According to ML-r2SCAN+U, Fr14Cu12O13 (Pm-3m) has an estimated electronic band gap of 1.63 eV.